Machine-learning estimates, not calculations

P-421c Pd4Se(100) on R-3m RbNdS2(10-14) by ML-estimated r2SCAN+rVV10 (remark: this method failed a lab check: work of separation) => interfacial work of separation 1.27 J/m^2
P63/m Ti3Se4(10-10) on P3121 GaPO4(10-10) by ML-estimated r2SCAN+rVV10 (remark: this method failed a lab check: work of separation) => interfacial work of separation 1.05 J/m^2
P4₂/nmc ZrO₂(101) with a R3̄m HgIn(011̄2) overlayer by ML-estimated r2SCAN+rVV10 (remark: this method failed a lab check: work of separation) => interfacial work of separation 0.5 J/m^2
P4/mbm KAlF₄(102) with a Pm3̄m PrB₆(111) overlayer by ML-estimated r2SCAN+rVV10 (remark: this method failed a lab check: work of separation) => interfacial work of separation 0.36 J/m^2
Zr(0001) on Pd2Si(11−21) (Fe2P structure) by ML-estimated r2SCAN+rVV10 (remark: this method has passed no lab check, and failed one on pairs that react) => interfacial work of separation 3.86 J/m^2
R3̄m BaNiF₆(101̄0) with a Fm3̄m Cu(100) overlayer by ML-estimated r2SCAN+rVV10 (remark: this method failed a lab check: work of separation) => interfacial work of separation 1.4 J/m^2
P4₂/mbc SeO₂(100) with a Pnma NdBO₃(100) overlayer by ML-estimated r2SCAN+rVV10 => interfacial work of separation 0.74 J/m^2
Fm3̄m SrF₂(111) with an I4/mmm Ba₂HfS₄(001) overlayer by ML-estimated r2SCAN+rVV10 => interfacial work of separation 0.43 J/m^2
I4̄2d CuBSe₂(101) with a P3̄m1 Ta₂C(0001) overlayer by ML-estimated r2SCAN+rVV10 (remark: this method failed a lab check: work of separation) => interfacial work of separation 2.76 J/m^2
Pnma AlO₂H(100) with a Pm3̄m NbO(100) overlayer by ML-estimated r2SCAN+rVV10 (remark: this method failed a lab check: work of separation) => interfacial work of separation 1.09 J/m^2
Pm3̄m ThRh₃(100) with an Im3̄m Ta(110) overlayer by ML-estimated r2SCAN+rVV10 => interfacial work of separation 5.69 J/m^2
Fm3̄m LaMg₃(100) with an I4/mmm Y₂BiO₂(101) overlayer by ML-estimated r2SCAN+rVV10 => interfacial work of separation 1.72 J/m^2
I4₁/amd TiO₂(101) with a Cmcm YGe₃(010) overlayer by ML-estimated r2SCAN+rVV10 (remark: this method failed a lab check: work of separation) => interfacial work of separation 1.82 J/m^2
I4/mmm Pt2Si(101) on Pm-3m MgAg(111) by ML-estimated r2SCAN+rVV10 => interfacial work of separation 2.55 J/m^2
K(110)/V-terminated V₃Si(001) by ML-estimated r2SCAN+rVV10 (remark: this method has passed no lab check, and failed one on pairs that react) => interfacial work of separation 0.91 J/m^2
C2/m Y₂Si₂O₇(010) with a P6/mmm SrPd₅(101̄0) overlayer by ML-estimated r2SCAN+rVV10 (remark: this method failed a lab check: work of separation) => interfacial work of separation 1.19 J/m^2